| formula | symmetry | system | theory | remark | result |
|---|---|---|---|---|---|
| Tl(0001) on LaScO3(001) (orthorhombic perovskite structure) | - | - | ML-r2SCAN+rVV10 | this method failed a lab check | work of interfacial separation per unit area 0.58 J m⁻² |
| Se0.61As0.15Te0.15Zr0.09 glass | - | - | ML-r2SCAN+rVV10 | a learned potential made the glass | density (d) 4.73 g/cm^3 |
| amorphous Si0.8Zn0.2O1.8 on Ge7Sn | - | - | ML-r2SCAN with hybrid band edges | a learned potential made the glass; this method failed a lab check | conduction band discontinuity (Si0.8Zn0.2O1.8 relative to Ge7Sn) 3.70 eV |
| LaGaxLu1−xO3 (x = 0.75)/SrZrO3 heterostructure, coherently strained to (001)-oriented Sr0.5Ca0.5ZrO3 | - | - | an ML model of a dielectric-dependent hybrid + spin-orbit coupling | this method failed a lab check | conduction band offset ΔEc (positive if lower in LaGa0.75Lu0.25O3) -0.65 eV |
| monolayer ZrSe3/Cu(111) interface | - | - | ML-r2SCAN+rVV10 | - | work of separation without relaxation 1.52 J m⁻² |
| SnZn2As2 | P-3m1, #164 | (10-11) surface | ML-r2SCAN+rVV10 | - | ionization potential 4.15 eV |
| AlVLiO4 | Cmcm, #63 | - | ML-r2SCAN+U | - | valence-band hole effective mass 6.7 m_0 |
| Al0.6875Ga0.3125As0.5Sb0.5/AlAs1−xSbx (x = 0.375) heterostructure, coherently strained to (001)-oriented InP | - | - | ML-HSE06 + spin-orbit coupling | this method failed a lab check | conduction band offset ΔEc (positive if lower in Al0.6875Ga0.3125As0.5Sb0.5) -0.22 eV |